Estimated by a model fitted to DFT

## Cu2O (Pn-3m), single Zr atom replacing Cu in the first coordination shell of an interstitial Li atom
estimated HSE06 results
fixed-charge binding energy (q = +2): -0.42 eV

## rutile SnO2, Br at a site normally held by O next to the Cl_i defect
ML-HSE06 results
pair binding energy for a Fermi level at mid-gap: -0.26 eV

## A-La2O3, complex of an interstitial C atom and S on the O sublattice at nearest-neighbour separation
ML-estimated HSE06 results
complex binding energy with E_F at mid-gap: 0.81 eV

## diamond cubic Si, vacant Si site next to an extra, interstitial Mn atom
estimated HSE06 results
binding energy with the Fermi level at mid-gap: 2.72 eV

## zinc-blende InP (F-43m), single O atom replacing P in the first coordination shell of Ge substituting for In
surrogate HSE06 results
binding energy for Ge_In(+1) + O_P(+1) → Ge_In–O_P(+2): -0.14 eV

## rutile GeO2, Ga on the Ge sublattice and the Sn_Ge substitutional defect on neighbouring sites
ML-estimated HSE06 results
binding energy when E_F lies at the conduction band's bottom: -0.03 eV

## SiGe, ordered as zinc blende (the real alloy is random), C_Si-In_Ge complex
ML-HSE06 results
binding energy for all-neutral constituents: 0.52 eV

## β-Ga2O3, complex of an interstitial Be atom and Hf substituting for Ga at nearest-neighbour separation
ML-HSE06 results
defect-pair binding energy for Hf_Ga(+1) + Be_i(0) → Hf_Ga–Be_i(+1): 0.16 eV